According to ML-r²SCAN, Rb2SnO2 (P-1) has an electron mass (along c) of 1.24 m_e.